Machine-learning estimates, not calculations

With ML-estimated r2SCAN+rVV10, we obtain for tetragonal CaMoO4 (001) on a 4H SiC (11-20) substrate an ideal work of separation of 2.4 J/m².
With ML-estimated r2SCAN+rVV10, we obtain for Pnma SrGd2O4(001) on Fm-3m K2SnCl6(110) an ideal work of separation of 0.6 J/m².
Calculations on Fm-3m Pb(111) on Pnma Co2Si(100) with ML-estimated r2SCAN+rVV10 yield an ideal work of separation of 2.6 J/m².
Calculations on hexagonal Ru7B3 (10-10) on a monoclinic ScTaO4 (010) substrate with ML-estimated r2SCAN+rVV10 (remark: this method failed a lab check: work of separation) yield an ideal work of separation of 1.4 J/m².
Calculations on hexagonal YSi2 (11-20) on a tetragonal WSi2 (110) substrate with ML-estimated r2SCAN+rVV10 yield an ideal work of separation of 2.6 J/m².
Calculations on Cmce KO(111) on R3m MoS2(0001) with ML-estimated r2SCAN+rVV10 yield an ideal work of separation of 0.3 J/m².
Calculations on cubic ErAuSn (110) on a cubic Si (110) substrate with ML-estimated r2SCAN+rVV10 yield an ideal work of separation of 2.3 J/m².
Calculations on rhombohedral CdCN2 (01-12) on an orthorhombic Sr2PdO3 (001) substrate with ML-estimated r2SCAN+rVV10 yield an ideal work of separation of 0.7 J/m².
Calculations on cubic V3Sb (100) on a cubic VH2 (111) substrate with ML-estimated r2SCAN+rVV10 yield an ideal work of separation of 2.9 J/m².
With ML-estimated r2SCAN+rVV10, we obtain for orthorhombic SrSn (111) on a body-centered cubic Nb (111) substrate an ideal work of separation of 2 J/m².
Calculations on NaCl-type ThP (100) on a monoclinic Al2O3 (100) substrate with ML-estimated r2SCAN+rVV10 (remark: this method failed a lab check: work of separation) yield an ideal work of separation of 0.6 J/m².
Calculations on cubic FeRh (110) on a tetragonal Nb4N5 (100) substrate with ML-estimated r2SCAN+rVV10 yield an ideal work of separation of 2.5 J/m².
With ML-estimated r2SCAN+rVV10, we obtain for cubic Na2S (111) on a cubic ZnSe (110) substrate an ideal work of separation of 0.3 J/m².
With ML-estimated r2SCAN+rVV10, we obtain for Cu3Au-type HfIr3 (111) on a Fe2P-type Pd2Si (0001) substrate an ideal work of separation of 4 J/m².
Calculations on WC-type ZrTe (10-11) on a cubic antiperovskite Sr3BiN (110) substrate with ML-estimated r2SCAN+rVV10 (remark: this method failed a lab check: work of separation) yield an ideal work of separation of 0.9 J/m².
Calculations on Cmcm NiB(111) on I-4 ZnAl2Te4(100) with ML-estimated r2SCAN+rVV10 (remark: this method failed a lab check: work of separation) yield an ideal work of separation of 0.3 J/m².